formula & symmetry & functional & remark & result \\
\hline
monoclinic intermetallic TmSc$_{2}$Al$_{9}$Ru$_{3}$ & C2/c & ML-r2SCAN & - & plasma frequency ω$_{p}$ 2.28 eV \\
film of CaCl$_{2}$(010) on RbLaO$_{2}$(10$\bar{1}$4) & - & ML-r²SCAN+rVV10 with HSE06 band edges & - & VBO (CaCl$_{2}$ − RbLaO$_{2}$) -2.72 eV \\
La2NiGa8 & P4/mmm & ML-r2SCAN & - & plasma frequency ω$_{p}$ 4.81 eV \\
monoclinic neodymium bismuth telluride (NdBi$_{3}$Te$_{6}$) & P2$_{1}$/m & ML-HSE06+D3 & 4f levels left out & predicted energy band gap 0.94 eV \\